Learned estimates of DFT results for possibly hypothetical materials.

[ML-r2SCAN+rVV10] gallium(II) sulfide (0001) on a diyttrium carbide (0001) substrate (remark: this method failed a lab check): work of separation = 1.98 J/m²
[ML-r2SCAN+rVV10] ditantalum silicide (101) on a strontium titanate (100) substrate (remark: this method failed a lab check): work of separation = 2.40 J/m²